* monoclinic LuZnGaSe₄ (P2₁): ML-DFT-r2SCAN bulk modulus B_0 45.1 GPa
* a-Si₀.₄₈Ba₀.₄₂Al₀.₁O₁.₅₃: ML-r2SCAN+rVV10 (remark: a learned potential made the glass) E_form -3.20 eV per atom